Surrogate-model predictions

Calculations on interstitial P diffusion in Y2O3 (Ia-3) (bixbyite, charge -1) with ML-estimated HSE06 yield an activation energy for migration of 1.45 eV.

Calculations on Te migration by the vacancy mechanism in Y3Al5O12 (Ia-3d) (garnet, on O's site, paired with a vacancy of O, charge 0) with surrogate r2SCAN yield an activation energy for migration of 4.04 eV.

Calculations on the Al_Si–V_Si complex in NiSi2 (fluorite-type) with ML-estimated r2SCAN yield an energy barrier for diffusion (excluding formation) of 1.68 eV.

Calculations on mobile interstitial As with charge -1 in BeO (P63mc) (wurtzite) with surrogate r2SCAN yield a long-range migration barrier of 1.36 eV.

With ML-r2SCAN, we obtain for S on interstitial sites with charge -2 in ZrO2 (P42/nmc) (tetragonal) an energy barrier for diffusion (excluding formation) of 1.19 eV.

Calculations on vacancy-mediated Te_O (V_O partner) carrying total charge 0 in HfSiO4 (zircon-type) with estimated HSE06 yield a migration enthalpy of 4.56 eV.

With estimated r2SCAN, we obtain for diffusing Au interstitials in charge state -1 in LaAlO3 (rhombohedral) a migration barrier of 1.15 eV.

With surrogate r2SCAN, we obtain for mobile interstitial Mo, q = +6 in anatase TiO2 a migration enthalpy of 2.27 eV.

Calculations on diffusing Mn interstitials carrying total charge -1 in Si (Fd-3m) (diamond-cubic) with ML-predicted r2SCAN yield an activation energy for migration of 0.63 eV.

With ML-estimated r2SCAN, we obtain for Pd migration by the interstitial mechanism in MgO (Fm-3m) (rock-salt, charge +1) a hopping barrier for long-range diffusion of 0.51 eV.

Calculations on Sr migration by the vacancy mechanism in Ir (Fm-3m) (fcc, on Ir's site, paired with a vacancy of Ir) with ML-r2SCAN yield a migration enthalpy of 2.72 eV.

Calculations on tantalum migration by the interstitial mechanism in Si3N4 (P63/m) (β-phase, charge 0) with ML-predicted r2SCAN yield a migration barrier of 0.62 eV.